Within ML-r2SCAN+rVV10, Al(111) on LiF(110) (rock salt structure) is found to have a spacing of 2.33 Å.
a Fe(110) coating on Pd2Si(11−21) (Fe2P structure) was studied in ML-r2SCAN+rVV10, where its spacing equals 1.91 Å.
a Rh(001) coating on CeO2(111) (fluorite structure) was studied in ML-r2SCAN+rVV10, where its spacing equals 1.63 Å.
Within ML-r2SCAN+rVV10, Zr(0001) on LiCl(110) (rock salt structure) is found to have a spacing of 2.25 Å.